Machine-learning estimates, not calculations

[ML-estimated r2SCAN+rVV10] Bi (0001) in contact with B-terminated YB2 (0001) (aluminium diboride structure) (remark: this method has passed no lab check, and failed one on pairs that react): interfacial work of separation = 1.44 J m-2
[ML-estimated r2SCAN+rVV10] orthorhombic ZrGe (110) grown on hexagonal Nb4AlC3 (0001): interfacial work of separation = 3.37 J m-2